Estimated by a model fitted to DFT

beta-Ga2O3 in C2/m, Na–Mo complex (Na_i–Mo_Ga) | surrogate HSE | E_bind ((Mo_Ga-Na_i)• from Mo_Ga× + Na_i•, > 0 is attractive) 0.09 eV
wurtzite GaN in P63mc, As on Ga's site next to Sn on Ga's site | ML-estimated HSE | E_bind ((As_Ga-Sn_Ga)••• from As_Ga•• + Sn_Ga•, > 0 is attractive) -0.9 eV
monoclinic ZrO2, Mn–C complex (Mn_i–C_Zr) | ML-estimated HSE | E_bind (neutral pair from neutral constituents, > 0 is attractive) 2.17 eV
alpha-Al2O3 in R-3c, Ca on Al's site next to interstitial vanadium (V, which isn't a vacancy) | ML-estimated HSE | E_bind (neutral pair from neutral constituents, > 0 is attractive) 6.07 eV
tungstenite (WS2) in P63/mmc, Na–N complex (Na_W–N_S) | surrogate HSE | E_bind ((N_S-Na_W)′ from N_S× + Na_W′, > 0 is attractive) 0.68 eV
InGaZnO4 in P2/m, vacancy–Cd complex (V_Zn–Cd_In), modeled as an ordered alloy | ML-predicted HSE | E_bind (EF at midgap, > 0 is attractive) -0.35 eV
h-BN in P63/mmc, C–W complex (C_i–W_B) | ML-estimated HSE | E_bind ((W_B-C_i)••• from W_B•• + C_i•, > 0 is attractive) 0.43 eV
Cu2O in Pn-3m, Mg–Be complex (Mg_Cu–Be_Cu) | ML-estimated HSE | E_bind (neutral pair from neutral constituents, > 0 is attractive) 0.7 eV
quartz (SiO2) in P3221, O–Be complex (O_i–Be_Si) | estimated HSE | E_bind ((Be_Si-O_i)′ from Be_Si′ + O_i×, > 0 is attractive) 2.16 eV
wurtzite AlN in P63mc, Ge on Al's site next to Mn on Al's site | estimated HSE | E_bind (neutral pair from neutral constituents, > 0 is attractive) 3.54 eV
rock salt MgO, N–Cu complex (N_O–Cu_Mg) | estimated HSE | E_bind (EF at midgap, > 0 is attractive) 0.78 eV
tetragonal SnO, C–Be complex (C_i–Be_i) | surrogate HSE | E_bind (EF at the CBM, > 0 is attractive) 0.86 eV
cassiterite (SnO2), Ga–Ca complex (Ga_Sn–Ca_Sn) | ML-predicted HSE | E_bind ((Ca_Sn-Ga_Sn)′′′ from Ca_Sn′′ + Ga_Sn′, > 0 is attractive) -0.7 eV
zinc blende GaP in F-43m, N–Mn complex (N_i–Mn_i) | estimated HSE | E_bind ((Mn_i-N_i)× from Mn_i• + N_i′, > 0 is attractive) 1.72 eV
monoclinic HfO2 in P21/c, vacancy–P complex (V_O–P_O) | ML-estimated HSE | E_bind ((P_O-V_O)••• from P_O• + V_O••, > 0 is attractive) 0.88 eV
CuAu-I ordered In0.5Ga0.5As in P-4m2, complex formed by the vanadium interstitial and the F interstitial, modeled as an ordered alloy | ML-predicted HSE | E_bind (neutral pair from neutral constituents, > 0 is attractive) 1.28 eV